Estimated by a model fitted to DFT

gallium phosphide (GaP), aluminum–aluminum complex (Al<sub>Ga</sub>–Al<sub>Ga</sub>) | estimated DFT-HSE06 | pairing energy (energy cost of separating the pair) for neutral defects: -0.01 eV
alpha-quartz silica, iron–potassium complex (Fe<sub>Si</sub>–K<sub>i</sub>) | surrogate DFT-HSE06 (remark: shallow levels aren't counted) | donor level (1+/0) above E<sub>v</sub>: 1.32 eV
monoclinic hafnium oxide, cadmium–scandium complex (Cd<sub>Hf</sub>–Sc<sub>Hf</sub>) | estimated DFT-HSE06 | pairing energy (energy cost of separating the pair) for Fermi energy at the conduction band edge: -0.33 eV
silicon (Si), silver–iron complex (Ag<sub>Si</sub>–Fe<sub>i</sub>) | ML-estimated DFT-HSE06 | pairing energy (energy cost of separating the pair) for Fermi energy at the valence band edge: 0.71 eV
bixbyite indium oxide (Ia-3), rhenium–titanium complex (Re<sub>In</sub>–Ti<sub>In</sub>) | surrogate DFT-HSE06 (remark: shallow levels aren't counted) | transition level (5+/4+) above E<sub>v</sub>: 1.04 eV
IGZO (InGaZnO<sub>4</sub>) (P2/m), barium–nitrogen complex (Ba<sub>Ga</sub>–N<sub>O</sub>), ordered alloy | ML-predicted DFT-HSE06 (remark: shallow levels aren't counted) | triple donor level (3+/2+) above E<sub>v</sub>: 1.49 eV
monoclinic gallium oxide, strontium–carbon complex (Sr<sub>Ga</sub>–C<sub>i</sub>) | ML-predicted DFT-HSE06 | pairing energy (energy cost of separating the pair) for Sr<sub>Ga</sub><sup>1-</sup> + C<sub>i</sub><sup>1+</sup> → (Sr<sub>Ga</sub>-C<sub>i</sub>)<sup>0</sup>: 0.58 eV
monoclinic ZrO2 (P21/c), Nb on Zr's site next to interstitial N | ML-estimated DFT-HSE06 | pairing energy (energy cost of separating the pair) for Nb<sub>Zr</sub><sup>1-</sup> + N<sub>i</sub><sup>2-</sup> → (Nb<sub>Zr</sub>-N<sub>i</sub>)<sup>3-</sup>: -0.15 eV
fluorite-type calcium fluoride, migration of the As<sub>Ca</sub>–Vac<sub>Ca</sub> pair, q = +1 | surrogate DFT-HSE06 | migration barrier: 2.3 eV
SnO2 (P42/mnm), Te migration by the vacancy mechanism, rutile, on O's site, paired with a vacancy of O, charge +2 | surrogate DFT-r2SCAN | migration barrier: 2.68 eV
hexagonal boron nitride, calcium–nitrogen complex (Ca<sub>B</sub>–N<sub>B</sub>) | estimated DFT-HSE06 (remark: shallow levels aren't counted) | donor level (1+/0) above E<sub>v</sub>: 1.8 eV
4H-silicon carbide, chromium hopping between interstitial positions, q = +2 | surrogate DFT-HSE06 | migration barrier: 3.26 eV
gallium nitride (GaN), carbon–gallium complex (C<sub>Ga</sub>–Ga<sub>i</sub>) | estimated DFT-HSE06 (remark: shallow levels aren't counted) | transition level (4+/2+) above E<sub>v</sub>: 0.95 eV
Al2O3 (R-3c), W migration by the interstitial mechanism, corundum, charge 0 | estimated DFT-HSE06 | migration barrier: 2.6 eV
diamond-cubic carbon, gallium hopping between interstitial positions, q = +3 | surrogate DFT-HSE06 | migration barrier: 2.16 eV
aluminum nitride (AlN), manganese–yttrium complex (Mn<sub>Al</sub>–Y<sub>Al</sub>) | ML-DFT-HSE06 | pairing energy (energy cost of separating the pair) for Fermi energy at the valence band edge: 0.05 eV
cubic scandium oxide, germanium–nitrogen complex (Ge<sub>Sc</sub>–N<sub>O</sub>) | ML-predicted DFT-HSE06 (remark: shallow levels aren't counted) | transition level (5+/4+) above E<sub>v</sub>: 0.63 eV
HZO (HfZrO<sub>4</sub>) (Pc), phosphorus–yttrium complex (P<sub>Zr</sub>–Y<sub>Zr</sub>), ordered alloy | ML-predicted DFT-HSE06 (remark: shallow levels aren't counted) | transition level (0/2-) above E<sub>v</sub>: 4.5 eV
gallium arsenide (GaAs), beryllium–manganese complex (Be<sub>Ga</sub>–Mn<sub>i</sub>) | estimated DFT-HSE06 | pairing energy (energy cost of separating the pair) for Be<sub>Ga</sub><sup>1-</sup> + Mn<sub>i</sub><sup>1+</sup> → (Be<sub>Ga</sub>-Mn<sub>i</sub>)<sup>0</sup>: 0.59 eV
zinc oxide (ZnO), zirconium–iron complex (Zr<sub>Zn</sub>–Fe<sub>i</sub>) | estimated DFT-HSE06 (remark: shallow levels aren't counted) | transition level (4+/3+) below E<sub>c</sub>: 1.89 eV
Si2N2O (Cmc21), P migration by the interstitial mechanism, orthorhombic, charge 0 | estimated DFT-HSE06 | migration barrier: 0.86 eV
β-silicon nitride, rhenium–vacancy complex (Re<sub>Si</sub>–Vac<sub>Si</sub>) | ML-estimated DFT-HSE06 | pairing energy (energy cost of separating the pair) for Re<sub>Si</sub><sup>1+</sup> + Vac<sub>Si</sub><sup>1-</sup> → (Re<sub>Si</sub>-Vac<sub>Si</sub>)<sup>0</sup>: 2.5 eV
molybdenite (molybdenum disulfide) (P6<sub>3</sub>/mmc), sodium–phosphorus complex (Na<sub>Mo</sub>–P<sub>S</sub>) | surrogate DFT-HSE06 | pairing energy (energy cost of separating the pair) for Na<sub>Mo</sub><sup>1-</sup> + P<sub>S</sub><sup>1-</sup> + 2 h⁺ → (Na<sub>Mo</sub>-P<sub>S</sub>)<sup>0</sup>: 1.22 eV
aluminum arsenide (AlAs), carbon–hydrogen complex (C<sub>i</sub>–H<sub>i</sub>) | ML-DFT-HSE06 | pairing energy (energy cost of separating the pair) for Fermi energy at mid-gap: 1.46 eV
cubic boron arsenide (F-43m), hafnium–iodine complex (Hf<sub>B</sub>–I<sub>As</sub>) | ML-predicted DFT-HSE06 (remark: shallow levels aren't counted) | transition level (3+/1+) below E<sub>c</sub>: 1.03 eV
zircon-type ZrSiO<sub>4</sub>, migration of the S<sub>O</sub>–Vac<sub>O</sub> pair, q = 0 | surrogate DFT-r2SCAN | migration barrier: 4.01 eV
alpha-beryllium oxide, lithium–nitrogen complex (Li<sub>Be</sub>–N<sub>O</sub>) | estimated DFT-HSE06 (remark: shallow levels aren't counted) | acceptor level (0/1-) above E<sub>v</sub>: 2.52 eV
anatase TiO2 (I41/amd), Lu on Ti's site next to a vacancy of Ti | ML-estimated DFT-HSE06 | pairing energy (energy cost of separating the pair) for neutral defects: 0.67 eV
Y2O3 (Ia-3), Te migration by the interstitial mechanism, bixbyite, charge +2 | surrogate DFT-HSE06 | migration barrier: 1.49 eV
germanium (Ge), platinum–tellurium complex (Pt<sub>Ge</sub>–Te<sub>Ge</sub>) | surrogate DFT-HSE06 (remark: shallow levels aren't counted) | donor level (1+/0) above E<sub>v</sub>: 0.21 eV
hexagonal lanthanum oxide, migration of the Se<sub>O</sub>–Vac<sub>O</sub> pair, q = +2 | ML-predicted DFT-HSE06 | migration barrier: 1.75 eV